Predictions of a model fitted to DFT for real and hypothetical materials (not first-principles results):

Q: What does ML-DFT-r2SCAN give for a neutral B vacancy in BCLi (P6₃/mmc) (B-rich regime)?
A: The defect formation energy is 5.23 eV.

Q: What does ML-DFT-r2SCAN give for a neutral N vacancy in V4Si2CN (P-3m1) (N-rich)?
A: The defect formation energy is 2.46 eV.